Rough figures, taken from calculations and perturbed at random

α-Al2O3 [R-3c], C on Al's site next to Y on Al's site by approximate HSE (remark: C_Al–Y_Al(-3) can rearrange into a lower defect; C_Al–Y_Al(-3) is lower with its parts further apart; C_Al–Y_Al(-3) has rearranged away from the named sites; C_Al–Y_Al(-4) has rearranged away from the named sites; the host may rearrange around C_Al–Y_Al(-4)) => transition level above valence band (-3/-4) 6.37 eV